Estimated by a model fitted to DFT

ML-estimated r2SCAN+rVV10 run on FeNi3(111) covered by Hf(0001) finished: work per unit area to separate the interface into two free surfaces = 4.73 J/m²
ML-estimated r2SCAN+rVV10 run on Fm-3m TbAs(100) on Pm-3m K3OI(100) (remark: this method failed a lab check: work of separation) finished: work per unit area to separate the interface into two free surfaces = 1.05 J/m²
ML-estimated r2SCAN+rVV10 run on Fm-3m Cu(111) on I4/mmm MoSi2(001) finished: work per unit area to separate the interface into two free surfaces = 3.42 J/m²
ML-estimated r2SCAN+rVV10 run on TaSi2(0001) covered by ZrIr3(111) finished: work per unit area to separate the interface into two free surfaces = 5.31 J/m²
ML-estimated r2SCAN+rVV10 run on rhombohedral Ga2O3(01-12) covered by TaN(11-20) (P-6m2) (remark: this method failed a lab check: work of separation) finished: work per unit area to separate the interface into two free surfaces = 2.36 J/m²
ML-estimated r2SCAN+rVV10 run on AgAlSe2(110) covered by ThSe(100) (remark: this method failed a lab check: work of separation) finished: work per unit area to separate the interface into two free surfaces = 0.97 J/m²
ML-estimated r2SCAN+rVV10 run on InP(100) covered by Mg2Sn(111) finished: work per unit area to separate the interface into two free surfaces = 1.13 J/m²
ML-estimated r2SCAN+rVV10 run on Hf(0001) on top of V-terminated V3Si(001) (remark: this method has passed no lab check, and failed one on pairs that react) finished: reversible work per unit area to separate the interface into two free surfaces = 3.94 J/m²
ML-estimated r2SCAN+rVV10 run on hexagonal ZnS(0001)A covered by Sb2Te(0001) (remark: this method failed a lab check: work of separation) finished: work per unit area to separate the interface into two free surfaces = 0.44 J/m²
ML-estimated r2SCAN+rVV10 run on Pd5B2(201) covered by Th(110) finished: work per unit area to separate the interface into two free surfaces = 3.87 J/m²
ML-estimated r2SCAN+rVV10 run on Pm-3m CoGa(111) on P63/m Nb3S4(10-10) finished: work per unit area to separate the interface into two free surfaces = 2.53 J/m²
ML-estimated r2SCAN+rVV10 run on R-3m Bi(01-12) on Fm-3m Au(100) finished: work per unit area to separate the interface into two free surfaces = 1.6 J/m²
ML-estimated r2SCAN+rVV10 run on AlB2(10-12) covered by CuSe2(010) finished: work per unit area to separate the interface into two free surfaces = 1.92 J/m²
ML-estimated r2SCAN+rVV10 run on Y5Ge3(10-10) covered by FeRh(100) finished: work per unit area to separate the interface into two free surfaces = 3.12 J/m²
ML-estimated r2SCAN+rVV10 run on ZnTe(111)B covered by KLaS2(0001) finished: work per unit area to separate the interface into two free surfaces = 0.55 J/m²
ML-estimated r2SCAN+rVV10 run on NdZn(110) covered by CaAg(111) finished: work per unit area to separate the interface into two free surfaces = 1.62 J/m²